Throughout this document, values are a machine-learned model's estimates of what the named functional would produce, not calculations or measurements. Some random noise has been added.

For reference, the surrogate r2SCAN+rVV10 work of separation (relaxed separated slabs minus the joined interface, per unit area, with the impurity on its preferred side) for the Cu(111)/WO3(010) (monoclinic tungsten trioxide structure) junction incorporating C at 4.5 atoms per nm² (remark: this method failed a lab check: a work of adhesion's change between two substrates) is 0.7 J/m².
Property: bulk-to-interface transfer energy (dopant energy at the best interface site minus that in the semiconductor); system: In on the Si sublattice where Sc0.8Y0.2O1.5 meets Si(100) (remark: an idealized interface; a learned potential made the glass); surrogate r²SCAN value: -0.30 eV.
Evaluating the E$_{b}$ (positive = bound) for neutral defects for Re substituting for Ge paired with Al substituting for Ge in zinc-blende SiGe (ordered alloy) with surrogate HSE gives about 0.1 eV.
For a system consisting of the complex formed when the Ru interstitial joins a dopant-vacancy complex of composition MgV in diamond-cubic Ge (Fd-3m), the surrogate HSE capture energy (drop in energy on adding one neutral interstitial to the neutral cluster) is 2.78 eV.
The predicted binding energy (positive if they attract) (between neutral defects) for the Ca-Au pair (Ca_Zn–Auᵢ) in InGaZnO₄ (P2/m, No. 10, ordered alloy), using surrogate HSE, is about 0.16 eV.
For an interface between Zr0.7La0.3O1.85 and Si(100) containing a single Cr interstitial (remark: an idealized interface; a learned potential made the glass), the surrogate r²SCAN interfacial segregation energy is 0.0 eV.
Turning to Cu(111) on La2SiO5(100) (X1 oxyorthosilicate structure) with B at an areal density of 12.4 nm^-2 between them (remark: not checked against measurements), the surrogate r²SCAN work of separation after relaxation amounts to about 0.8 J/m².
Based on surrogate r²SCAN, the segregation energy (negative when the best interface site is more stable than a site inside the semiconductor) for the Ta_i defect in the interfacial region of SrGe (relaxed from COD 2311053)/Si(110) (remark: an idealized interface) is estimated at -1.55 eV.
Note that the surrogate HSE pair binding energy (neutral pair from neutral constituents, isolated defects minus complex) for Au on Zn's site next to interstitial Mo in zinc-blende ZnSe (F-43m) is 2.6 eV.
The surrogate HSE prediction for the binding energy for neutral defects (positive = bound) of the Nb interstitial paired with the F interstitial (Nb(i)–F(i)) in Si-I is about 0.79 eV.
Going by surrogate r²SCAN, the segregation energy for an extra Pd atom between lattice sites located at the Ge(111)/Lu3Si5 boundary (remark: an idealized interface) should be -2.5 eV.
In this work, the total complex binding energy (summed formation energies of the neutral constituents minus that of the neutral cluster) for the SiMg3V cluster in germanium at the surrogate HSE level is 3.37 eV.
Going by surrogate r2SCAN+rVV10, the relaxed interfacial work of separation for TiN(001) deposited over N at 8.1 atoms per nm² on La-ended La2SiO5(010) (X1 oxyorthosilicate structure) (remark: this method failed a lab check: a work of adhesion's change between two substrates) should be about 0.82 J/m².
Next is the vacancy-dopant cluster PSeV in germanium (remark: all defects neutral), where surrogate HSE puts the cumulative binding energy at 3.8 eV.
